Neither calculated nor measured, every value below is a machine-learned model's estimate of what the named method would find. Some random noise has been added.

Turning to a single S atom replacing Si at the buried interface of amorphous Zr0.9Y0.1O1.95-covered Si(001) (remark: an idealized interface; a learned potential made the glass), the ML-estimated r2SCAN segregation energy (dopant energy at the best interface site minus that inside the semiconductor) amounts to about -1.1 eV.
The ML-estimated r2SCAN value of the dopant segregation energy for the W5Si3/Si(111) interface with one Zn atom in an interstitial position (remark: an idealized interface) is about -2.09 eV.
With ML-estimated r2SCAN, the bulk-to-interface segregation energy for an interface between Ti5Ge3 (Mn5Si3 type) and SiGe(110) containing the Te-on-Si substitution (remark: an idealized interface) is -2.1 eV.
The entry for one Ru atom in an interstitial position at the Si(001) face beneath a layer of amorphous Y2O3 (remark: an idealized interface; a learned potential made the glass) records the ML-estimated r2SCAN minimum segregation energy (interface minus semiconductor interior, at the most favourable site) as about -0.35 eV.
For a system consisting of the Ru_i defect at the interface of Au2Ga on Si(110) (remark: an idealized interface), the ML-estimated r2SCAN segregation energy (final minus initial energy as the dopant leaves the semiconductor interior for the best interface site) is about -1.2 eV.
Using ML-estimated r2SCAN, we find that the best-site segregation energy for the S_i defect at the junction of VIr3 (relaxed from COD 1538096) and SiGe(110) (remark: an idealized interface) is -2.08 eV.
The table lists the ML-estimated r2SCAN segregation energy (final minus initial energy as the dopant leaves the semiconductor interior for the best interface site) for the B interstitial at the interface of Lu3Si5 on Ge(111) (remark: an idealized interface) as about -3.62 eV.
Our ML-estimated r2SCAN estimate of the bulk-to-interface segregation energy for an interface between HfAl3 and Ge(110) containing a single Ta interstitial (remark: an idealized interface) is about -2.6 eV.
The predicted segregation energy (best interface site versus semiconductor bulk, negative values favour pile-up) for one Mg atom in place of a host Si atom placed at the Nb3Rh-on-Si(110) interface (remark: an idealized interface), using ML-estimated r2SCAN, is about -3.60 eV.
The ML-estimated r2SCAN result for the interfacial segregation energy of Pt at an interstitial site at the boundary between Ge(110) and a film of CaSi (CrB type) (remark: an idealized interface) is -1.5 eV.
